Approximate values from a learned model for known or invented materials:

* Ag2 F2 Sr1 (I4/mmm): ML-r²SCAN √⟨v_F²⟩ 9.8 ×10⁵ m/s
* Cu6 Pd25 Pt2 Sc2 (R3): ML-r²SCAN √⟨v_F²⟩ 2.40 ×10⁵ m/s
* Li4 Re1 Zr1 (P6/mmm): ML-r²SCAN √⟨v_F²⟩ 5.10 ×10⁵ m/s
* Ca1 Cu8 La2 Pt1 (R3̄m): ML-r²SCAN √⟨v_F²⟩ 3.88 ×10⁵ m/s
* Mn1 Os3 Y2 (P6₃/mmc): ML-r²SCAN √⟨v_F²⟩ 2.73 ×10⁵ m/s
* CuRuIn2 (P4/mmm): ML-r²SCAN √⟨v_F²⟩ 6.46 ×10⁵ m/s
* Cu14 Ir2 Sr9 Zn3 (P4mm): ML-r²SCAN √⟨v_F²⟩ 3.99 ×10⁵ m/s
* Ba6 Ir1 Pt2 (Pnnm): ML-r²SCAN √⟨v_F²⟩ 3.26 ×10⁵ m/s
* BaPd3Si5 (C2): ML-r²SCAN √⟨v_F²⟩ 4.82 ×10⁵ m/s
* P2 Rh1 Ru1 Sr1 (I4̄m2): ML-r²SCAN √⟨v_F²⟩ 5.67 ×10⁵ m/s
* Al3 Ir2 Pd1 Sc3 (P6̄2m): ML-r²SCAN √⟨v_F²⟩ 4.21 ×10⁵ m/s
* Au8 Ba5 Nb1 Si3 (Cm): ML-r²SCAN √⟨v_F²⟩ 3.16 ×10⁵ m/s
* Ca1 P2 Rh1 (Pnma): ML-r²SCAN √⟨v_F²⟩ 3.59 ×10⁵ m/s
* B2 Ni1 Zr1 (Pnma): ML-r²SCAN √⟨v_F²⟩ 2.87 ×10⁵ m/s
* Ag4 Hf1 La3 (P4/mmm): ML-r²SCAN √⟨v_F²⟩ 4.19 ×10⁵ m/s
* Cu3 Ta1 Zn2 (P4/mmm): ML-r²SCAN √⟨v_F²⟩ 7.63 ×10⁵ m/s
* Al2 Fe1 Ru9 (P4/mmm): ML-r²SCAN √⟨v_F²⟩ 2.87 ×10⁵ m/s
* Ca1 Mo1 S4 Sc2 (P2/m): ML-r²SCAN √⟨v_F²⟩ 4.09 ×10⁵ m/s
* Co1 Fe6 Pd2 Y3 (R3̄m): ML-r²SCAN √⟨v_F²⟩ 3.07 ×10⁵ m/s
* Ni4 Sc5 Zn1 (P4/mmm): ML-r²SCAN √⟨v_F²⟩ 5.26 ×10⁵ m/s
* Ba3 Mo1 O9 Ta2 (P3̄m1): ML-r²SCAN+U √⟨v_F²⟩ 5.18 ×10⁵ m/s
* Ag2 Ge4 Sr3 (C2/m): ML-r²SCAN √⟨v_F²⟩ 4.50 ×10⁵ m/s
* Cr3 Mg3 Pt18 Y4 (Pmmn): ML-r²SCAN √⟨v_F²⟩ 2.65 ×10⁵ m/s
* O1 P3 Zr2 (P4mm): ML-r²SCAN √⟨v_F²⟩ 8.6 ×10⁵ m/s
* Cu1 Ga1 Ru4 Sc8 Sn2 (P4/nmm): ML-r²SCAN √⟨v_F²⟩ 4.90 ×10⁵ m/s
* Pt8ZnCu2 (C2/m): ML-r²SCAN √⟨v_F²⟩ 2.62 ×10⁵ m/s
* Tm3Sc8SbSe3S8 (Cmm2): ML-r²SCAN √⟨v_F²⟩ 3.97 ×10⁵ m/s
* Au2 Pt2 Sr1 (P2₁/m): ML-r²SCAN+rVV10 √⟨v_F²⟩ 5.45 ×10⁵ m/s
* B12 C1 Co9 Cr12 Nb1 (Cm): ML-r²SCAN √⟨v_F²⟩ 1.39 ×10⁵ m/s
* Au1 Cu4 Y2 Zn3 (P4̄m2): ML-r²SCAN √⟨v_F²⟩ 6.21 ×10⁵ m/s
* Au5 Ir4 Ni1 (P4/mmm): ML-r²SCAN √⟨v_F²⟩ 4.55 ×10⁵ m/s
* Ba4Ni2Zn5 (P2/m): ML-r²SCAN √⟨v_F²⟩ 3.78 ×10⁵ m/s